Machine-learning estimates, not calculations

compound, functional, remark, work of separation W_sep [J m⁻²]
tetragonal TaO2(110) covered by hcp Er(0001), surrogate r2SCAN+rVV10, -, 3.28
orthorhombic PtGeSe(010) covered by cubic CoSi(100), surrogate r2SCAN+rVV10, this method failed a lab check: work of separation, 1.76
SiO2(101) [I-42d] covered by layered LiNbO2(0001), surrogate r2SCAN+rVV10, -, 1.52
cubic La(100) covered by MoSi2-type TaNi2(110), surrogate r2SCAN+rVV10, -, 3.08
cubic LaPd3(111) covered by α2-Ti3Al(0001), surrogate r2SCAN+rVV10, -, 3.38
Fm-3m Co(100) on I41md NbAs(103), surrogate r2SCAN+rVV10, -, 2.96
monoclinic SrGa4O7(110) covered by cubic YSe(100), surrogate r2SCAN+rVV10, this method failed a lab check: work of separation, 1.63
tetragonal CdSnP2(110) covered by C49 ZrSi2(010), surrogate r2SCAN+rVV10, this method failed a lab check: work of separation, 2.06
tetragonal Mo2B(101) covered by tetragonal HfH2(101), surrogate r2SCAN+rVV10, -, 3.5
Fm-3m LaSe(100) on P6222 TaGe2(0001), surrogate r2SCAN+rVV10, -, 1.94
TiN(001) coating on orthorhombic perovskite-type NaTaO3(010), surrogate r2SCAN+rVV10, this method failed a lab check: a work of adhesion's change between two substrates, 1.14
P6/mmm SrPd5(10-10) on P6/mmm ThIr5(0001), surrogate r2SCAN+rVV10, -, 4.23
L12 VIr3(100) covered by cubic ScAl3(110), surrogate r2SCAN+rVV10, -, 4.62
defect chalcopyrite ZnAl2Se4(100) covered by monoclinic Al2O3(100), surrogate r2SCAN+rVV10, -, 0.2
orthorhombic YGe(111) covered by hexagonal Ti2InN(10-10), surrogate r2SCAN+rVV10, -, 1.28
Pm-3m ScPt(110) on R-3m MgCN2(11-20), surrogate r2SCAN+rVV10, this method failed a lab check: work of separation, 1.1
orthorhombic AlGaN2(010) [wurtzite (10-10)] covered by rhombohedral Ga2O3(10-11), surrogate r2SCAN+rVV10, -, 1.86
zinc-blende BeTe(111)B covered by bcc Ta(110), surrogate r2SCAN+rVV10, this method failed a lab check: work of separation, 1.73
cubic Ar(110) covered by rhombohedral B(01-12), surrogate r2SCAN+rVV10, -, 0.21
cubic BaS(100) covered by tetragonal Mo2B(101), surrogate r2SCAN+rVV10, this method failed a lab check: work of separation, 1.32
P63/mmc Ti2GaC(0001) on Im-3m Cs(110), surrogate r2SCAN+rVV10, -, 0.75
tetragonal RbAlF4(100) covered by bcc W(110), surrogate r2SCAN+rVV10, this method failed a lab check: work of separation, 0.55
tetragonal Cu2ZnGeSe4(001) covered by orthorhombic InGaN2(010) [wurtzite (10-10)], surrogate r2SCAN+rVV10, -, 1.21
Pmna PdP2O6(010) on P4/nmm SrHCl(001), surrogate r2SCAN+rVV10, -, 0.46